* AgTaO₃/Pb₀.₅Ba₀.₅HfO₃, pseudomorphic on Ba₀.₅Pb₀.₅TiO₃(001): an ML model of a dielectric-dependent hybrid with spin–orbit coupling (remark: this method failed a lab check) CBM of the second layer relative to the first layer 0.72 eV
* LaScO₃/Bi₀.₅La₀.₅ScO₃, pseudomorphic on CaZr₀.₇₅Ti₀.₂₅O₃(001): an ML model of a dielectric-dependent hybrid with spin–orbit coupling (remark: this method failed a lab check) CBM of the second layer relative to the first layer -1.57 eV
* NaTaO3/K0.5Ag0.5SbO3 on SmScO3(001): an ML model of a dielectric-dependent hybrid with spin–orbit coupling (remark: this method failed a lab check) CBM of the second layer relative to the first layer -2.32 eV
* β-Ga₁.₅Al₀.₅O₃/β-Ga₀.₇₅Al₁.₂₅O₃, pseudomorphic on β-AlGaO₃(010): an ML model of a dielectric-dependent hybrid with spin–orbit coupling (remark: this method failed a lab check) CBM of the second layer relative to the first layer 0.86 eV
* SrTi₀.₅Sn₀.₅O₃/SrSnO₃, pseudomorphic on LaScO₃(001): an ML model of a dielectric-dependent hybrid with spin–orbit coupling (remark: this method failed a lab check) CBM of the second layer relative to the first layer -1.11 eV
* SrSnO3/AgTaO3 on LaScO3(001): an ML model of a dielectric-dependent hybrid with spin–orbit coupling (remark: this method failed a lab check) CBM of the second layer relative to the first layer 0.07 eV
* β-Ga₁.₇₅In₀.₂₅O₃/β-Ga₁.₂₅Al₀.₇₅O₃, pseudomorphic on β-Al₀.₅In₀.₅GaO₃(010): an ML model of a dielectric-dependent hybrid with spin–orbit coupling (remark: this method failed a lab check) CBM of the second layer relative to the first layer 0.87 eV
* BaGe₀.₇₅Hf₀.₂₅O₃/YLu₀.₇₅Ga₀.₂₅O₃, pseudomorphic on LaGaO₃(001): an ML model of a dielectric-dependent hybrid with spin–orbit coupling (remark: this method failed a lab check) CBM of the second layer relative to the first layer 2.85 eV
* Ba0.5Sr0.5Hf0.75Ti0.25O3/CaZrO3 on PrScO3(001): an ML model of a dielectric-dependent hybrid with spin–orbit coupling (remark: this method failed a lab check) CBM of the second layer relative to the first layer 1.26 eV
* NaNbO₃/Bi₀.₅Y₀.₅ScO₃, pseudomorphic on GdScO₃(001): an ML model of a dielectric-dependent hybrid with spin–orbit coupling (remark: this method failed a lab check) CBM of the second layer relative to the first layer 1.76 eV
* β-Al₁.₂₅In₀.₂₅Ga₀.₅O₃/β-Lu₁.₂₅Bi₀.₇₅O₃, pseudomorphic on β-Al₁.₅In₀.₂₅Ga₀.₂₅O₃(2̄01): an ML model of a dielectric-dependent hybrid with spin–orbit coupling (remark: this method failed a lab check) CBM of the second layer relative to the first layer -0.43 eV
* KSb₀.₂₅Ta₀.₇₅O₃/BaTiO₃, pseudomorphic on LaAlO₃(001): an ML model of a dielectric-dependent hybrid with spin–orbit coupling (remark: this method failed a lab check) CBM of the second layer relative to the first layer -0.32 eV